| crystal | symmetry | system | method | remark | result |
|---|---|---|---|---|---|
| F-doped Al at 400 K | - | - | ML-DFT-r2SCAN | - | free energy of segregation to grain boundaries -0.8 eV |
| KHgGeTe₃Mo₃ | #67 | - | ML-r2SCAN+rVV10 | - | shear modulus 19 GPa |
| La₈MgZrIn | #12 | - | ML-DFT-r2SCAN | - | formation energy -0.1 eV/atom |
| Li2GeTeS2 | Imm2 | Tb on Li's site | an ML model of the study of a defect (r2SCAN, against HSE06's band edges) | further charges may be stable | defect's formation energy in mid-gap, under the growth that favours it 1.9 eV |